Surrogate-model predictions

At the ML-estimated r2SCAN+rVV10 level, TaRu(101) (P4/mmm) on Cu(111) (Fm-3m) shows a work of separation of 3.99 J/m².
At the ML-estimated r2SCAN+rVV10 level, Sr(111) on Nb2C(01−12) (anti-CdI2 structure) (remark: this method has passed no lab check, and failed one on pairs that react) shows a work of separation of 1.79 J/m².
At the ML-estimated r2SCAN+rVV10 level, HoTl(100) (Pm-3m) on Pm(0001) (P63/mmc) shows a work of separation of 2.25 J/m².
According to ML-estimated r2SCAN+rVV10, Bi(0001) (R-3m) on YGe3(010) (Cmcm) has a work of separation of 1.23 J/m².